# Predictions of a model fitted to DFT for known or invented materials

ML-r2SCAN+rVV10 run on InBrCl2 in C2/m finished: electron effective mass = 0.5 electron masses
ML-DFT (r2SCAN) run on potassium monogermanide (KGe) in P-43n finished: electron effective mass = 0.8 electron masses
ML-DFT (r2SCAN) run on potassium dihydrogen orthovanadate (KVO2(OH)2) in P2_1 finished: electron effective mass = 11 electron masses
ML-r2SCAN+rVV10 run on TiP4H28C27Se8O4 in P2_1 finished: electron effective mass = 12 electron masses